# Values estimated by a neural network for real and hypothetical materials (not simulated directly)

When ZrSe3 (001) covered by Ta2N (10-10) is calculated with ML-r2SCAN+rVV10, the interface dipole potential step ΔV is -0.68 eV.
When YSeF (0001) (R-3m) covered by In2Ge2O7 (010) is calculated with ML-r2SCAN+rVV10, the interface dipole potential step ΔV is -0.30 eV.
When Si (110) covered by BaNiF6 (11-20) is calculated with ML-r2SCAN+rVV10, the interface dipole potential step ΔV is 2.08 eV.
When Fm-3m BaS(100) on Pa-3 PtP2(110) is calculated with ML-r2SCAN+rVV10, the interface dipole potential step ΔV is -1.97 eV.
We ran ML-r2SCAN+rVV10 on Pm-3m FeNi3(100) on R-3m KLaTe2(10-14) and found that its interface dipole potential step ΔV is 1.50 eV.
When RbLaS2 (10-14) covered by Cu (111) is calculated with ML-r2SCAN+rVV10, the interface dipole potential step ΔV is 2.22 eV.
We ran ML-r2SCAN+rVV10 on HfO2 (010) (Pbca) covered by PdGe (101) and found that its interface dipole potential step ΔV is 0.22 eV.
When P4/nmm LaOCl(001) on F-43m GaN(110) is calculated with ML-r2SCAN+rVV10, the interface dipole potential step ΔV is -0.39 eV.
We ran ML-r2SCAN+rVV10 on PtGeSe (100) covered by Sr3GeO (010), fit 2 and found that its interface dipole potential step ΔV is -2.88 eV.
When Bi2SiO5 (100) covered by La2O2Se (01-11) is calculated with ML-r2SCAN+rVV10, the interface dipole potential step ΔV is -1.06 eV.
We ran ML-r2SCAN+rVV10 on P21/c MoO2(010) on Pm-3m BaSnO3(100) and found that its interface dipole potential step ΔV is 1.36 eV.
We ran ML-r2SCAN+rVV10 on MoSe2 (0001) covered by Si2CN4 (100) and found that its interface dipole potential step ΔV is 0.65 eV.
When CaCd2As2 (0001) covered by BaZnO2 (0001), fit 2 is calculated with ML-r2SCAN+rVV10, the interface dipole potential step ΔV is -0.80 eV.
We ran ML-r2SCAN+rVV10 on BaTe (100) covered by cubic ZnS (111)A and found that its interface dipole potential step ΔV is 0.87 eV.
We ran ML-r2SCAN+rVV10 on InTaO4 (110) covered by Ir (111) and found that its interface dipole potential step ΔV is 0.49 eV.
We ran ML-r2SCAN+rVV10 on IrP3 (100) covered by trigonal Si3N4 (10-10) and found that its interface dipole potential step ΔV is -0.12 eV.
We ran ML-r2SCAN+rVV10 on MoSe2 (0001) covered by Sr2Ge (001) and found that its interface dipole potential step ΔV is -1.77 eV.
We ran ML-r2SCAN+rVV10 on ZnCr2O4 (100) covered by ZrN (100) and found that its interface dipole potential step ΔV is -3.38 eV.
We ran ML-r2SCAN+rVV10 on RbTbS2 (10-14) covered by BeSe (110) and found that its interface dipole potential step ΔV is 1.46 eV.
We ran ML-r2SCAN+rVV10 on I-42d CdSiAs2(110) on Pm-3m CsCl(110) and found that its interface dipole potential step ΔV is 1.47 eV.
When SiC2N4 (100) covered by SiS2 (110) is calculated with ML-r2SCAN+rVV10, the interface dipole potential step ΔV is -1.39 eV.
When LiRhO2 (10-14) covered by MgRh2O4 (100) is calculated with ML-r2SCAN+rVV10, the interface dipole potential step ΔV is 0.82 eV.
We ran ML-r2SCAN+rVV10 on CuGaTe2 (110) covered by YTaO4 (11-1) and found that its interface dipole potential step ΔV is -0.45 eV.
We ran ML-r2SCAN+rVV10 on Pm-3m CsPbCl3(100) on I-42d CuGaSe2(101) and found that its interface dipole potential step ΔV is -1.02 eV.
We ran ML-r2SCAN+rVV10 on PbZrO3 (001) covered by K (100) and found that its interface dipole potential step ΔV is -0.05 eV.
When rhombohedral Al2O3 (0001) covered by ZrSe2 (0001) is calculated with ML-r2SCAN+rVV10, the interface dipole potential step ΔV is -0.43 eV.
When tetragonal PtO2 (001) covered by CaTe (100) is calculated with ML-r2SCAN+rVV10, the interface dipole potential step ΔV is -2.29 eV.
We ran ML-r2SCAN+rVV10 on YSF (0001) covered by Ni3Si (110) and found that its interface dipole potential step ΔV is -0.73 eV.
When cubic CdS (111)A covered by Pb2O3 (10-1) is calculated with ML-r2SCAN+rVV10, the interface dipole potential step ΔV is -0.05 eV.
When LaSeF (10-10) covered by Sr2SnS4 (010), fit 2 is calculated with ML-r2SCAN+rVV10, the interface dipole potential step ΔV is -0.35 eV.
When LiCoO2 (10-14) covered by InN (11-20) is calculated with ML-r2SCAN+rVV10, the interface dipole potential step ΔV is 0.36 eV.
We ran ML-r2SCAN+rVV10 on GaAs (110) covered by AgGaS2 (110), fit 2 and found that its interface dipole potential step ΔV is 0.30 eV.